Surrogate-model predictions

formula	method	remark	interface separation energy [J m-2]
orthorhombic RuB2(001) with a bcc V(110) overlayer	estimated r²SCAN+rVV10	-	5.01
cubic YNiBi(100) with a cubic TaC(100) overlayer	estimated r²SCAN+rVV10	this method failed a lab check: work of separation	1.84
Im-3m Nb(111) on P-6m2 TaN(10-10)	estimated r²SCAN+rVV10	-	3.15
cubic Li3Sb(111) with a rhombohedral Ge4As2Te7(0001) overlayer	estimated r²SCAN+rVV10	-	0.51
hexagonal Ti2GaC(0001) with a hexagonal VB2(10-11) overlayer	estimated r²SCAN+rVV10	-	4.72
Fm-3m Ag(100) on I4/mmm Rb2CaH4(001)	estimated r²SCAN+rVV10	this method failed a lab check: work of separation	0.47
Pmmn Cu3Sn(001) on Pnma BaH2(100)	estimated r²SCAN+rVV10	this method failed a lab check: work of separation	1
orthorhombic SrN6(001) with a cubic CoO(100) overlayer	estimated r²SCAN+rVV10	-	0.75
fcc Pb(111) with a C15 NdMg2(110) overlayer	estimated r²SCAN+rVV10	-	1.53
tetragonal ZnP2(001) with an orthorhombic Sr3P4(110) overlayer	estimated r²SCAN+rVV10	-	0.81
rhombohedral BaGeF6(01-12) with a X1-La2SiO5(10-1) overlayer	estimated r²SCAN+rVV10	-	0.68
cubic ScAl3(110) with a monoclinic CoGe(110) overlayer	estimated r²SCAN+rVV10	-	2.98
Pbca HfO2(010) on I4/mmm Ca2ZnN2(001)	estimated r²SCAN+rVV10	-	1.61
rhombohedral NiS(11-20) with a hexagonal Pm(0001) overlayer	estimated r²SCAN+rVV10	-	3.52
P-3m1 La2O3(0001) on P-3m1 Pr2O2Se(0001)	estimated r²SCAN+rVV10	-	2.26
cuprite Cu2O(110) with a hexagonal MgB2(10-11) overlayer	estimated r²SCAN+rVV10	this method failed a lab check: work of separation	1.93
cubic ScPdSb(110) with a fcc Cu(111) overlayer	estimated r²SCAN+rVV10	this method failed a lab check: work of separation	2.44
hexagonal Be(10-11) with a β-Mo2N(001) overlayer	estimated r²SCAN+rVV10	-	3.29
tetragonal SrMoO4(112) with a rhombohedral RbTmO2(10-14) overlayer	estimated r²SCAN+rVV10	-	0.79
Fm-3m K2S(111) on R-3m MgAl2Se4(0001)	estimated r²SCAN+rVV10	-	0.17
rhombohedral InBO3(10-11) with a fcc Pt(100) overlayer	estimated r²SCAN+rVV10	this method failed a lab check: work of separation	1.2
hexagonal LiO(10-10) with a rhombohedral KTbS2(10-14) overlayer	estimated r²SCAN+rVV10	-	0.59
tetragonal PrOCl(001) with a hexagonal CdS(10-10) overlayer	estimated r²SCAN+rVV10	-	0.36
4H SiC(11-20) with an orthorhombic Ca2Sn(001) overlayer	estimated r²SCAN+rVV10	-	1.62